Estimated by a model fitted to DFT

Within ML-r2SCAN+rVV10, the trigonal TiS2(0001)/cubic SrCl2(111) interface is found to have a work of separation per unit area of 0.22 J/m².
R-3m HgIn(01-12) on F-43m BP(100) was studied in ML-r2SCAN+rVV10 (remark: this method failed a lab check: work of separation), where its work of separation per unit area equals 1.88 J/m².
the tetragonal MoSi2(101)/orthorhombic Nb3B4(101) interface was studied in ML-r2SCAN+rVV10, where its work of separation per unit area equals 4.4 J/m².
the orthorhombic Au2O3(010)/anosovite-type Ta3N5(001) interface was studied in ML-r2SCAN+rVV10, where its work of separation per unit area equals 3.49 J/m².
Within ML-r2SCAN+rVV10, the cuprite Cu2O(111)/cubic Si(110) interface is found to have a work of separation per unit area of 2.53 J/m².
Within ML-r2SCAN+rVV10, the rhombohedral PdCoO2(01-12)/hexagonal WC(10-11) interface is found to have a work of separation per unit area of 3.19 J/m².
Ir(001) bonded to Si-terminated X1 oxyorthosilicate-structured La2SiO5(010) was studied in ML-r2SCAN+rVV10 (remark: this method failed a lab check: a work of adhesion's change between two substrates), where its interface separation energy equals 1.13 J/m².
Within ML-r2SCAN+rVV10, the cubic CoAl(110)/body-centered cubic Nb(110) interface is found to have a work of separation per unit area of 4.48 J/m².
Within ML-r2SCAN+rVV10, the cubic LaTe(100)/cubic Mg2Ge(110) interface (remark: this method failed a lab check: work of separation) is found to have a work of separation per unit area of 0.87 J/m².
the cubic LaS(100)/tetragonal SnO2(110) interface was studied in ML-r2SCAN+rVV10 (remark: this method failed a lab check: work of separation), where its work of separation per unit area equals 2.39 J/m².
Within ML-r2SCAN+rVV10, I41/a BaMoO4(112) on Fd-3m La2Sn2O7(100) is found to have a work of separation per unit area of 0.91 J/m².
Within ML-r2SCAN+rVV10, P63/mmc TiSe(10-10) on F-43m BAs(100) (remark: this method failed a lab check: work of separation) is found to have a work of separation per unit area of 1.34 J/m².
Within ML-r2SCAN+rVV10, the D019 Ti3Al(20-21)/body-centered cubic Na(110) interface is found to have a work of separation per unit area of 1.19 J/m².
the cubic ZrIr3(111)/hexagonal Tb(0001) interface was studied in ML-r2SCAN+rVV10, where its work of separation per unit area equals 4.2 J/m².
Within ML-r2SCAN+rVV10, P4132 Nb3Al2C(110) on Pm-3m BaSnO3(110) (remark: this method failed a lab check: work of separation) is found to have a work of separation per unit area of 3.06 J/m².
the TiO2(101) (I4_1/amd)/M'-type GdTaO4(001) interface was studied in ML-r2SCAN+rVV10, where its work of separation per unit area equals 1.22 J/m².
Within ML-r2SCAN+rVV10, the rhombohedral ZnTiO3(0001)/hexagonal Li3As(10-10) interface is found to have a work of separation per unit area of 1.43 J/m².
Within ML-r2SCAN+rVV10, the cubic TaN(100)/trigonal ZrTe2(0001) interface is found to have a work of separation per unit area of 0.99 J/m².
Within ML-r2SCAN+rVV10, Pt(111) bonded to Ca-terminated orthorhombic perovskite-structured CaSnO3(010) (remark: this method failed a lab check: a work of adhesion's change between two substrates) is found to have an interface separation energy of 1.24 J/m².
Within ML-r2SCAN+rVV10, the face-centered cubic Ni(110)/orthorhombic Si2N2O(100) interface (remark: this method failed a lab check: work of separation) is found to have a work of separation per unit area of 2.39 J/m².
Im-3m W(110) on I-43d Cu15Si4(110) was studied in ML-r2SCAN+rVV10, where its work of separation per unit area equals 4.29 J/m².
Pnnm FeSe2(101) on P-42m AgIn5Se8(001) was studied in ML-r2SCAN+rVV10, where its work of separation per unit area equals 0.58 J/m².
Cmcm Nb2B3(111) on Fm-3m Mg2Si(111) was studied in ML-r2SCAN+rVV10 (remark: this method failed a lab check: work of separation), where its work of separation per unit area equals 1.98 J/m².
Within ML-r2SCAN+rVV10, Ca(111) bonded to antifluorite-structured Li2O(110) (remark: this method failed a lab check: a work of adhesion's change between two substrates) is found to have an interface separation energy of 0.88 J/m².
the B2 TmTl(111)/tetragonal Ir3Si(101) interface was studied in ML-r2SCAN+rVV10, where its work of separation per unit area equals 3.75 J/m².
the hexagonal Zn(0001)/hexagonal CdSe(10-10) interface was studied in ML-r2SCAN+rVV10 (remark: this method failed a lab check: work of separation), where its work of separation per unit area equals 0.62 J/m².
the H-phase Ti2AlN(10-10)/cubic TmAu(110) interface was studied in ML-r2SCAN+rVV10, where its work of separation per unit area equals 1.87 J/m².
Within ML-r2SCAN+rVV10, the cubic Cu3Au(100)/face-centered cubic Ag(110) interface is found to have a work of separation per unit area of 2.56 J/m².
the hexagonal Y5Ge3(0001)/hexagonal MnTe(0001) interface was studied in ML-r2SCAN+rVV10 (remark: this method failed a lab check: work of separation), where its work of separation per unit area equals 1.74 J/m².
Within ML-r2SCAN+rVV10, the cubic SrS(100)/cubic CsCl(110) interface is found to have a work of separation per unit area of 0.28 J/m².
the cubic Rb2Se(111)/trigonal HfSe2(0001) interface was studied in ML-r2SCAN+rVV10, where its work of separation per unit area equals 0.24 J/m².
Within ML-r2SCAN+rVV10, the hexagonal Ru(0001)/CsCl-type HoMg(100) interface is found to have a work of separation per unit area of 3.6 J/m².